Approximate values from a learned model for known or invented materials (not first-principles results).

ML-DFT-r2SCAN gives MgNi4Ge2 in R-3m a predicted band-gap energy of 0.00 eV.
ML-DFT-r2SCAN predicts that Al3AuCa3Ge2 in P-62m has a predicted band-gap energy of 0.00 eV.
ML-DFT-r2SCAN predicts that Al4CoPdY2 in Amm2 has a predicted band-gap energy of 0.00 eV.
ML-DFT-r2SCAN predicts that B10Co21Ga2Nb2 in Immm has a predicted band-gap energy of 0.00 eV.
ML-DFT-r2SCAN gives Ag3Sb4S8 in C2/m a predicted band-gap energy of 0.00 eV.
ML-DFT-r2SCAN gives LuP3Pt7Sr2 in I-4m2 a predicted band-gap energy of 0.00 eV.
ML-DFT-r2SCAN predicts that MgN4Ti3 in Pm-3m has a predicted band-gap energy of 0.00 eV.
ML-r²SCAN+rVV10 predicts that Rh6Sb4Sr in P-6m2 has a predicted band-gap energy of 0.00 eV.